# Values estimated by a neural network for real and hypothetical materials (not simulated directly)

ML-r²SCAN gives Sc solute in Ti at 600 K a free energy of segregation to grain boundaries of -0.1 eV.

ML-r²SCAN predicts that Cr in Ni at 400 K has a free energy of segregation to grain boundaries of -0.2 eV.

ML-r²SCAN gives La solute in Ti at 800 K a free energy of segregation to grain boundaries of -0.4 eV.

ML-r²SCAN gives Mn solute in Ag at 500 K a free energy of segregation to grain boundaries of 0.0 eV.

ML-r²SCAN gives I solute in Cu at 450 K a free energy of segregation to grain boundaries of -1.3 eV.

ML-r²SCAN gives Tc in Ti at 700 K a free energy of segregation to grain boundaries of -0.4 eV.

ML-r²SCAN predicts that I solute in Cu at 750 K has a free energy of segregation to grain boundaries of -1.3 eV.

ML-r²SCAN predicts that Mn solute in Ti at 500 K has a free energy of segregation to grain boundaries of -0.2 eV.

ML-r²SCAN predicts that Rh in Pt at 600 K has a free energy of segregation to grain boundaries of 0.1 eV.

ML-r²SCAN gives Se solute in Ag at 800 K a free energy of segregation to grain boundaries of -0.3 eV.

ML-r²SCAN gives Mg solute in Ir at 800 K a free energy of segregation to grain boundaries of -0.4 eV.

ML-r²SCAN gives C solute in Ni at 550 K a free energy of segregation to grain boundaries of -0.8 eV.

ML-r²SCAN predicts that Sb solute in Rh at 800 K has a free energy of segregation to grain boundaries of -0.6 eV.

ML-r²SCAN gives La solute in Pd at 750 K a free energy of segregation to grain boundaries of -0.9 eV.

ML-r²SCAN predicts that W in Pt at 400 K has a free energy of segregation to grain boundaries of -0.1 eV.

ML-r²SCAN predicts that H in Al at 550 K has a free energy of segregation to grain boundaries of -0.2 eV.